compound; space group; system; method; surface energy σ [J m-2]
barium zinc tungstate(0001) slab; P-3m1, no. 164; -; ML-DFT (r2SCAN); 0.80
K2Th2S5(310) slab; Cmc21, no. 36; -; ML-DFT (r2SCAN); 0.48
NaMg4P3; P4/mmm; (101) surface; ML-r2SCAN+rVV10; 0.64
STe2(113) slab; C2/m, no. 12; -; ML-r2SCAN+rVV10; 0.21
Ca2(O2)Br2; P-3m1; (0001) surface; ML-r2SCAN+rVV10; 0.09
thallous hexafluorophosphate(11-20) slab; R-3, no. 148; -; ML-DFT (r2SCAN); 0.13
Ba9Mg3Sn10Pb(111) slab; P4/mmm, no. 123; -; ML-r2SCAN+rVV10; 0.65
Cu2Cs3(105) slab; P4/nmm, no. 129; -; ML-DFT (r2SCAN); 0.09